Ti20Mn6Fe9P40 [#164]
functional: ML-r2SCAN
unscreened plasma frequency: 1.68 eV

VCoIr2 [#123]
functional: ML-r2SCAN
unscreened plasma frequency: 4.77 eV

Ca8Mg2NiPt [#89]
functional: ML-r2SCAN
unscreened plasma frequency: 2.88 eV

Zr5SiAs2 [#123]
functional: ML-r2SCAN
unscreened plasma frequency: 3.48 eV

SrTe4Sb [F-43m]
functional: ML-r2SCAN
unscreened plasma frequency: 4.41 eV

Sr2Pt3GeBi4 [#65]
functional: ML-r2SCAN+rVV10
unscreened plasma frequency: 3.57 eV

Sc2Pt4Sn5 [#69]
functional: ML-r2SCAN
unscreened plasma frequency: 3.39 eV

BaCaMg2In2 [P-3m1]
functional: ML-r2SCAN
unscreened plasma frequency: 3.12 eV

La2Zn3In [#69]
functional: ML-r2SCAN
unscreened plasma frequency: 2.96 eV

Sc8In7Co2Au3 [#44]
functional: ML-r2SCAN
unscreened plasma frequency: 1.96 eV

Y3CoSn2 [#62]
functional: ML-r2SCAN
unscreened plasma frequency: 1.30 eV

Tb11Ni4Hf9 [#65]
functional: ML-r2SCAN
unscreened plasma frequency: 2.01 eV

ScIrGa4 [Cmme]
functional: ML-r2SCAN
unscreened plasma frequency: 3.92 eV

IrIn3Si4 [#6]
functional: ML-r2SCAN
unscreened plasma frequency: 4.09 eV

VFe4Al3 [#123]
functional: ML-r2SCAN
unscreened plasma frequency: 2.48 eV

La3Ag2Al2 [#12]
functional: ML-r2SCAN
unscreened plasma frequency: 2.67 eV

Y9In3C2 [P-3m1]
functional: ML-r2SCAN
unscreened plasma frequency: 1.99 eV

BaMn6AsPd3Pt6 [#65]
functional: ML-r2SCAN
unscreened plasma frequency: 2.56 eV

ordered BiSb0.5P0.5 [#160]
functional: ML-r2SCAN+rVV10
unscreened plasma frequency: 2.04 eV

Ag2HBr4 [P-1]
functional: ML-r2SCAN+rVV10
unscreened plasma frequency: 1.84 eV

Sr2AuIn6Ge4 [R-3m]
functional: ML-r2SCAN
unscreened plasma frequency: 3.37 eV

Nb4AuSnC2 [P4/nmm]
functional: ML-r2SCAN
unscreened plasma frequency: 3.82 eV

Sr4Mo4O11 [P1]
functional: ML-r2SCAN
unscreened plasma frequency: 1.62 eV

Y3MgSn2 [#164]
functional: ML-r2SCAN
unscreened plasma frequency: 2.55 eV